| Crystal | Space group | Theory | Estimated bandgap energy [eV] |
|---|---|---|---|
| bismuth copper tungsten oxide (Bi3CuWO7) | P63 | ML-hybrid DFT (HSE06) | 1.77 |
| strontium tin niobium oxide (Sr6SnNb4O18) | R-3m | ML-GW (G₀W₀@r²SCAN) | 5.15 |
| CuMg(OH)4 | P21/c | ML-hybrid DFT (HSE06) | 4.35 |
| Mg3In4Al3SnSbN12 | P1 | ML-hybrid DFT (HSE06) | 2.34 |
| copper manganese fluoride (CuMnF6) | P-1 | ML-hybrid DFT (HSE06) | 3.35 |
| Cd2SnSiP4 | I-4 | ML-G0W0 with spin-orbit coupling | 1.95 |
| Zr-Ni-Au compound ZrNi2Au | I-4m2 | ML-hybrid DFT (HSE06) | 0.00 |
| Li2ZnSiSe4 | I-42m | ML-hybrid DFT (HSE06) | 3.02 |
| Y2Sb2OsRuO14 | P21/m | ML-hybrid DFT (HSE06) | 1.43 |
| Fr3TeF8 | I-42m | ML-GW (G₀W₀@r²SCAN) | 3.21 |
| ZnSnP14 | Pnma | an ML model of an optimally tuned hybrid with spin-orbit coupling | 2.08 |
| Tl5Se2I | I4/mcm | ML-hybrid DFT (HSE06) | 0.69 |